Neural-network predictions for possibly hypothetical materials (not simulated directly):

crystal  symmetry  system  method  remark  result
Y$_2$CoFeO$_6$  P2$_1$/c, No. 14  -  ML-r2SCAN+U  -  Debye temperature of the mean phonon frequency 683 K
SrSi(PO$_4$)$_2$  C2/m, No. 12  -  ML-r2SCAN+rVV10  -  distance to the next conduction band 1.3 eV
La$_6$CoBPt$_2$  R3, No. 146  -  ML-r2SCAN meta-GGA  -  transverse sound speed 1.3 km/s
Mn$_3$Cr$_3$Mo$_2$O$_{16}$  P1, No. 1  -  ML-r2SCAN+U shifted to the HSE06 gap  -  onset of direct absorption at 1 per μm 2.0 eV
La$_2$SnC$_2$  P4/mbm, No. 127  -  ML-r2SCAN meta-GGA  -  cohesive energy with spin-orbit coupling 5.6 eV/atom
CuAl$_4$O$_7$  Cmcm, No. 63  at a temperature of 300 K  ML-r2SCAN meta-GGA  -  median speed (heat carriers) 4.4 km/s
chalcopyrite MgSnSb$_2$  -  at a temperature of 300 K  ML-r2SCAN+rVV10  -  frequency below which heat is carried (50%) 26 cm-1
La$_8$Se$_7$BrO$_8$  C2/c, No. 15  -  ML-r2SCAN with spin–orbit coupling  -  r2SCAN gap with the coupling 1.2 eV
TiTa2Nb2  C2/m  -  ML-r2SCAN meta-GGA  -  Poisson ratio 0.39
PbPO$_2$N  Cmcm, No. 63  -  ML-r2SCAN meta-GGA  -  elastic constant (C13) 44 GPa
Y$_2$ZrO$_5$  C2/m, No. 12  at a temperature of 300 K  ML-r2SCAN meta-GGA  -  heat capacity weighted anharmonic linewidth percent of frequency 4.2
Ce$_3$Sc$_4$VFe$_4$O$_{20}$  C2/c, No. 15  -  ML-r2SCAN+U  -  lead of parallel spins over the best other order -90 meV per magnetic atom
C$_{14}$H$_{12}$O$_8$S$_4$  P-1, No. 2  -  ML-HSE06 hybrid DFT  -  estimated least direct gap 2.1 eV
RaIn12O19  P63/mmc  -  ML-r2SCAN+U  -  hole density of states mass 7 m_e
Y$_3$LuGa$_6$Cu$_6$  R-3m, No. 166  -  ML-r2SCAN meta-GGA  -  cohesive energy with spin-orbit coupling 4.0 eV/atom
Mg13Ga3  P321  -  ML-r2SCAN meta-GGA  -  net moment 0.00 μB per atom
FrTh$_3$O(AsO$_4$)(As$_2$O$_7$)$_2$  C2/c, No. 15  -  ML-r2SCAN meta-GGA  -  total infrared intensity 19714 km/mol
TmAu$_2$  Fd-3m, No. 227  -  ML-r2SCAN meta-GGA  -  wavelength (dip in reflectance) 538 nm
ZrFeNi6B3  P21/m  -  ML-DFT (PBEsol)  -  states at Fermi level 0.59 per eV per atom
β-BaB$_4$O$_7$  -  -  ML-r2SCAN meta-GGA  -  density 4.6 g/cm³
SmHfF$_7$  C2, No. 5  -  ML-r2SCAN+rVV10  4f moments left out  net moment 0.00 μB per atom
YYb2Ag2Al7  R-3m  -  ML-r2SCAN meta-GGA  -  width of hyperbolic range 0.00 eV
Ho$_3$Ir$_2$Ge$_3$  Cmcm, No. 63  -  ML-r2SCAN meta-GGA  -  interband ε2 (1 eV) 26
Pb$_{12}$Ti$_{11}$ReO$_{36}$  P4mm, No. 99  -  ML-r2SCAN meta-GGA  -  lead of parallel spins over the best other order -2 meV per magnetic atom